Estimates, from a fitted model

For each compound: ML-estimated electron effective mass m_e* [m₀]; ML-estimated high-frequency dielectric constant; ML-estimated θ_D [K]
Ba₃Al₂As₄: 0.84 8.2 233
AuF: 0.78 4.57 109
K2VH5O6: 8.3 2.62 329
CsK5Te3: 0.302 3.36 137
ordered NiSe₀.₅S₁.₅: 1.64 11.1 375
Mg₁.₃₆₃Y₁.₁Sn₀.₄₅Ni₀.₀₈₇O₄ (Fd-3m, No. 227): 0.481 3.38 579
Cd₂Si: 0.155 17.5 273
Cd₀.₀₅Hg₀.₉₅Te: 0.0285 13.4 139